Output of a DFT surrogate (not simulated directly).

Formula	Functional	Remark	Formation energy [eV/atom]
a-Ge17Si16.3O66.7	ML-r2SCAN+rVV10	a learned potential made the glass	-2.33
cobalt-niobium-tungsten metallic glass (71 at.% Co, 17 at.% Nb and 12 at.% W)	ML-DFT-r2SCAN	a learned potential made the glass	0.15
amorphous Si94Mo6 oxynitride with 57% N	ML-r2SCAN+rVV10	a learned potential made the glass	-1.75
amorphous Zr54Mg46 oxide	ML-r2SCAN+rVV10	a learned potential made the glass	-3.38
amorphous germanium-silicon-selenium (43 at.% Ge, 37 at.% Si and 20 at.% Se)	ML-r2SCAN+rVV10	a learned potential made the glass	0.04
a-Si32.4Zr8.1O16.7N42.9	ML-r2SCAN+rVV10	a learned potential made the glass	-1.67
amorphous Si71Co22La7 oxynitride with 65% N	ML-r2SCAN+rVV10	a learned potential made the glass	-1.60
a-Si22P7.5W1.9O68.6	ML-r2SCAN+rVV10	a learned potential made the glass	-2.73
amorphous germanium-silicon-arsenic-selenium (12 at.% Ge, 15 at.% Si, 4 at.% As and 69 at.% Se)	ML-r2SCAN+rVV10	a learned potential made the glass	-0.25
a-Ba10.8Al10Zr10Si7.7O61.4	ML-r2SCAN+rVV10	a learned potential made the glass	-3.34
a-Ta19.5Y14.1O59.8N6.6	ML-r2SCAN+rVV10	a learned potential made the glass	-3.23
amorphous germanium-arsenic-tellurium (23 at.% Ge, 33 at.% As and 44 at.% Te)	ML-r2SCAN+rVV10	a learned potential made the glass	0.08
amorphous tantalum-copper-nitrogen (49 at.% Ta, 33 at.% Cu and 18 at.% N)	ML-DFT-r2SCAN	a learned potential made the glass	-0.21
niobium-tin-zirconium metallic glass (63 at.% Nb, 23 at.% Sn and 14 at.% Zr)	ML-DFT-r2SCAN	a learned potential made the glass	-0.04
amorphous germanium-selenium-sulfur (27 at.% Ge, 12 at.% Se and 61 at.% S)	ML-r2SCAN+rVV10	a learned potential made the glass	-0.20
amorphous germanium-tellurium-selenium (17 at.% Ge, 67 at.% Te and 16 at.% Se)	ML-r2SCAN+rVV10	a learned potential made the glass	0.04
iron-cobalt-zirconium metallic glass (79 at.% Fe, 12 at.% Co and 9 at.% Zr)	ML-DFT-r2SCAN	a learned potential made the glass	0.07
amorphous germanium-arsenic-tellurium-selenium (32 at.% Ge, 21 at.% As, 11 at.% Te and 36 at.% Se)	ML-r2SCAN+rVV10	a learned potential made the glass	-0.05
amorphous Ta90B10 oxide	ML-r2SCAN+rVV10	a learned potential made the glass	-2.97
amorphous Fe19Ni51Si17P13	ML-DFT-r2SCAN	a learned potential made the glass	-0.31
a-Ga28.9Mg14.7Zr2.3O37.4N16.8	ML-r2SCAN+rVV10	a learned potential made the glass	-1.84
a-Si22.7Ga10.1B9.2O25.5N32.5	ML-r2SCAN+rVV10	a learned potential made the glass	-1.60
a-Sn19.9Ge8.2In6.2O65.6	ML-r2SCAN+rVV10	a learned potential made the glass	-1.73
a-Ge16.7Zr14Hf2.7O66.7	ML-r2SCAN+rVV10	a learned potential made the glass	-2.68